{"compound": "Au2SnSe3", "space_group": "Cmc21", "method": "ML-r2SCAN+rVV10", "energy separation between the two highest valence bands [eV]": 0.344}
{"compound": "MgO2", "space_group": "I4/mmm", "method": "ML-r²SCAN", "energy separation between the two highest valence bands [eV]": 0.054}
{"compound": "Ti7Tl16PtBr32F16", "space_group": "C2/m", "method": "ML-r2SCAN+rVV10", "energy separation between the two highest valence bands [eV]": 0.098}
{"compound": "Na2MgH4", "space_group": "I41/acd", "method": "ML-r²SCAN", "energy separation between the two highest valence bands [eV]": 0.068}